Machine-learning estimates, not calculations

Cmmm BiTi8O7(010) covered by Pm-3m RuAl(100) by ML-r²SCAN+rVV10 → work per unit area to separate the interface into two free surfaces 4.39 J/m^2
Ama2 Sr2SnS4(010) covered by Fm-3m ErAs(100) by ML-r²SCAN+rVV10 (remark: this method failed a lab check: work of separation) → work per unit area to separate the interface into two free surfaces 0.62 J/m^2
Pm-3m CuAu3(100) on P42/nmc HfO2(001) by ML-r²SCAN+rVV10 (remark: this method failed a lab check: work of separation) → work per unit area to separate the interface into two free surfaces 0.94 J/m^2
P6222 NbSi2(0001) on Fm-3m Ni(111) by ML-r²SCAN+rVV10 → work per unit area to separate the interface into two free surfaces 4.49 J/m^2
Cmcm ZrTe5(010) on Fddd TiSi2(111) by ML-r²SCAN+rVV10 → work per unit area to separate the interface into two free surfaces 0.48 J/m^2
Fm-3m PbSe(100) covered by Pm-3m ZrIr3(100) by ML-r²SCAN+rVV10 (remark: this method failed a lab check: work of separation) → work per unit area to separate the interface into two free surfaces 2.43 J/m^2
Cmcm VB(010) covered by P4/mmm BaNb4O6(100) by ML-r²SCAN+rVV10 → work per unit area to separate the interface into two free surfaces 6.19 J/m^2
P6322 Ni3N(0001) on Fm-3m Co(100) by ML-r²SCAN+rVV10 → work per unit area to separate the interface into two free surfaces 4.28 J/m^2
Sr(001)/ScN(001) stack by ML-r²SCAN+rVV10 (remark: this method failed its lab check) → reversible work per unit area to separate the interface into two free surfaces 0.76 J/m^2
I4/mmm CaO2(001) covered by Fm-3m Co2FeAl(100) by ML-r²SCAN+rVV10 (remark: this method failed a lab check: work of separation) → work per unit area to separate the interface into two free surfaces 5.28 J/m^2
Pd(001)/IrSi(011) stack by ML-r²SCAN+rVV10 (remark: this method has passed no lab check, and failed one on pairs that react) → reversible work per unit area to separate the interface into two free surfaces 3.74 J/m^2
Pbam Y4C5(010) covered by P63/mmc Re(10-10) by ML-r²SCAN+rVV10 → work per unit area to separate the interface into two free surfaces 3.96 J/m^2